Approximate values: calculated results with some random noise added.

Property: (-/3-) CTL above the VBM; system: La on Hf's site next to Si on Hf's site in HfZrO4 (Pc, an ordered alloy) (remark: La_Hf–Si_Hf(-1) can rearrange into a lower defect; some electrons of La_Hf–Si_Hf(-3) may be the host's own); approximate PBE0 value: about 5.65 eV.
The acceptor ionization energy (0/-) for a Li–Cu defect pair (Li_Zn–Cu_Zn) in zinc(II) oxide (ZnO), according to approximate PBE0, is 0.85 eV.
Approximate DFT (r2SCAN) puts the acceptor ionization energy (0/-) for O on S's site next to a vacancy of Mo in 2H-MoS2 (P63/mmc) at -0.08 eV.
In this work, the (-/2-) CTL above the VBM for a Zn–Ga defect pair (Zn_Ga–Ga_As) in gallium(III) arsenide (GaAs) at the approximate DFT (r2SCAN) level is 0.96 eV.
Approximate hybrid DFT (HSE06) predicts the (5+/4+) CTL above the VBM for N on O's site in hexagonal La2O3 (P-3m1) (remark: the host may rearrange around N_O(+5); N_O(+5) may not be converged; N_O(+4) may not be converged) to be 0.9 eV.
In approximate DFT (r2SCAN), the (+/0) CTL above the VBM associated with a Mg–Al defect pair (Mg_C–Al_C) in cubic diamond (carbon) is 0.18 eV.
With approximate hybrid DFT (HSE06), the (+/0) CTL above the VBM for F on O's site next to Li on Zn's site in InGaZnO4 (P2/m, an ordered alloy) is 0.2 eV.
We consider Hf on Si's site next to a vacancy of Si in α-quartz SiO2 (P3221) (remark: a lower state of Hf_Si–v_Si(+1) may be missing; Hf_Si–v_Si can rearrange into a lower defect), for which the approximate DFT (r2SCAN) (+/0) CTL above the VBM is about -0.11 eV.
With the approximate PBE0 functional, the (3+/2+) CTL above the VBM for C on O's site next to Y on Zr's site in HfZrO4 (Pc, an ordered alloy) (remark: the host may rearrange around C_O–Y_Zr(+3)) works out to about 2.66 eV.
The approximate hybrid DFT (HSE06) data give the (3+/+) CTL above the VBM for a H–vacancy defect pair (H_i–Va_O) in theta-aluminium oxide (remark: the atom fills the vacancy) as about 1.9 eV.
For a Zn–B defect pair (Zn_Si–B_Si) in elemental silicon (Si), the acceptor ionization energy (0/-) at the approximate DFT (r2SCAN) level of theory is -0.2 eV.
